Estimates from a network trained on simulations for possibly hypothetical materials (not calculations):

At the ML-r²SCAN+rVV10 with HSE06 band edges level, the BP (110)/CuBr (110) heterojunction shows a valence band offset Ev(BP) − Ev(CuBr) of 0.29 eV.

According to ML-r²SCAN+rVV10 with HSE06 band edges, the BiGaO3 (001)/CuGaSe2 (110) heterojunction, lattice match 2 has a valence band offset Ev(BiGaO3) − Ev(CuGaSe2) of -2.04 eV.